crystal  system  method  remark  result
crystalline tungsten on top of zirconia  -  ML-r²SCAN  a learned potential made the glass  rigid work of separation 3.1 J/m^2
V2GaC MAX phase  (10-10)-oriented surface  an ML model of the study of adsorption in HSE06+D4 (starting from r²SCAN's structures)  -  adsorption energy E_ads of CO calculated using HSE06 with the D4 dispersion correction -1.7 eV